According to ML-r²SCAN + spin-orbit coupling, Sr3Ce2HfSb6 [I41md, no. 109] has a spin splitting of the valence band of 3.1 meV.